(10-1) intermetallic SrLa8Ir4 surface (C2/m, no. 12); ML-RPBE; ΔE_O (RPBE) -2.5 eV
zirconium boride Zr3B2 (P4/mbm, no. 127), (211) surface plane; ML-GGA-PBEsol; surface formation energy 2.2 J/m²
Se0.48S0.33As0.19 glass; ML-r2SCAN+D3 (remark: a learned potential made the glass); form. energy 0.0 eV atom⁻¹
lanthanum tin antimonide La5Sn2Sb (I4/mcm, no. 140); ML-HSE06 hybrid DFT; predicted electronic band gap 0.0 eV
silver ruthenium oxide Ag8Ru8O27 (Pm, no. 6), (001) surface plane; ML-r2SCAN meta-GGA; adsorption energy E_ads of H at the r2SCAN level -1.5 eV
F3H6InN2 (C2/m, no. 12); ML-r2SCAN+rVV10; G 19 GPa
junction between In0.25Al0.75P0.4375Sb0.5625 and Zn0.3125Cd0.6875S0.4375Se0.5625, strained to InP (001); ML-HSE06 with spin–orbit coupling (remark: this method failed a lab check); ΔE_c (second layer relative to the first layer) -0.8 eV
barium strontium technetium oxide Ba2SrTc3O9 (P1, no. 1), (100) surface plane; ML-r2SCAN meta-GGA; VBM depth below vacuum 3.5 eV
thulium sulfide Tm2S3 (Pnma, no. 62), (001) surface plane, from the bulk band edges; ML-HSE06 hybrid DFT (remark: 4f levels left out); VBM depth below vacuum 5.5 eV
junction between InxAl1−xAs (x = 0.6875) and AlAs1−xPx (x = 0.5), strained to GaAs (001); ML-HSE06 with spin–orbit coupling (remark: this method failed a lab check); ΔE_v (first layer relative to the second layer) 0.8 eV
lithium palladium telluride LiPdTe (F-43m, no. 216), (211) surface plane; ML-r2SCAN meta-GGA; surface formation energy 0.6 J/m²
EuNp4Bi3O16 (P1), (10-2) surface; ML-GGA-PBEsol; surface formation energy 0.7 J/m²
strontium calcium neptunium oxide Sr2CaNpO6 (P21/c, no. 14), N_{O} center; ML-HSE06 hybrid DFT (remark: further charges may be stable); (0/−1) level relative to the valence band maximum 2.1 eV
Os(0001) on Mg-ended KMgF3(001) (cubic perovskite structure); ML-r2SCAN+rVV10 with HSE06 band edges; E_c − E_F at the interface 5.1 eV
non-crystalline Zr–Hf–O–N (21.9 at.% Zr, 14 at.% Hf, 48.7 at.% O and 15.4 at.% N); ML-r2SCAN+rVV10 (remark: a learned potential made the glass); Young's modulus 152 GPa
Pt(111) coating on LiTaO3(11−20); ML-r2SCAN+rVV10 (remark: this method failed a lab check); work of separation (WoS) 1.3 J/m²
junction between β-AlInO3 and β-AlxIn1−xGaO3 (x = 0.75), strained to β-AlIn0.25Ga0.75O3 (001); an ML model of a dielectric-dependent hybrid with spin–orbit coupling (remark: this method failed a lab check); ΔE_v (first layer relative to the second layer) 0.2 eV
junction between CaTiO3 and CaZrxTi1−xO3 (x = 0.5), strained to LaAlO3 (001); an ML model of a dielectric-dependent hybrid with spin–orbit coupling (remark: this method failed a lab check); ΔE_c (second layer relative to the first layer) 0.7 eV
intermetallic CuAu6Al2 (P-62m, no. 189); ML-r2SCAN meta-GGA; B_0 142 GPa
(100) CDySi2 surface (Pbam, no. 55); ML-r2SCAN meta-GGA; work function 4.0 eV
I4/mmm WSi2(110) on Cmc21 Si2N2O(010); ML-r2SCAN+rVV10 with HSE06 band edges (remark: this method failed a lab check); E_c − E_F at the interface 4.0 eV
junction between NaSbO3 and LaAlO3, strained to SrZr0.75Hf0.25O3 (001); an ML model of a dielectric-dependent hybrid with spin–orbit coupling (remark: this method failed a lab check); ΔE_v (first layer relative to the second layer) -0.5 eV
cadmium beryllium selenide CdBeSe2 (P41212, no. 92); ML-r2SCAN+rVV10; predicted electronic band gap 2.3 eV
solid solution of chlorine in cobalt at a temperature of 650 K; ML-r2SCAN meta-GGA; free energy of grain boundary segregation -1.2 eV